Estimates, from a fitted model

# ML-estimated band-gap energy [electron volts]; ML-estimated formation enthalpy [eV/atom]; ML-estimated linear coefficient of thermal expansion [10⁻⁶/K]
Na3Pr3Sb0.32P3.68S16: 2.78, -1.24, 17
GdV2EuO8: 3.10, -3.09, 4.4
AgAl3Ge2Te4S5: 1.73, -0.64, 10
Na0.96Li0.04F: 10.91, -2.99, 34
K0.4Rb0.6PS2O8: 7.06, -1.88, 29
CdSi0.6Ge0.4P2: 2.08, -0.24, 5.6
In2FeS3.5Se0.5: 1.29, -0.69, 10
CsNb3Te2WO15: 3.36, -2.22, 10
SnLaKSe4: 2.07, -1.35, 18
LiSrP: 2.10, -1.11, 16
Sn2Ni4Er2S7: 0.78, -1.00, 13
TlLaS2: 2.46, -1.71, 14
SiTe2Se6 (C2/m): 1.31, -0.16, 18
Ni4NbS8: 0.42, -0.63, 13
Si0.95Na0.05Ge3: 0.90, -0.02, 5.9
Cs2NaFeCl5.76F0.24: 2.32, -1.88, 29
AlTe0.85Se0.15 (P6_3/mmc): 1.91, -0.56, 16
Li5AlIn4Ge2Se14: 2.41, -0.86, 11
Cd2Cs3I2Cl13: 3.04, -1.26, 37
H3CoN2: 2.82, -0.11, 19
MnC0.95Si0.05O3: 5.15, -1.89, 13
VTe2PO9: 2.53, -1.80, 11
Ba2Zn0.188Mg0.012B2S5.2: 3.46, -1.44, 16
BaVLiO4 (Imma): 3.63, -2.85, 15
CuScPbCo1.5Te1.5: 0.36, -0.46, 14
Na32Ir6S21: 1.37, -1.03, 25
Mn3(SO3)3H2O: 5.11, -1.61, 15
CuTeMoO6 (P-42_1m): 2.57, -1.44, 12
Rb0.8Na0.2In5Te6: 0.96, -0.49, 22
Zn2In1.92Ga0.08S5: 2.77, -0.81, 10
SbSeCl: 1.96, -0.56, 23
Ni3O10Se3 (P2_1): 3.68, -1.04, 14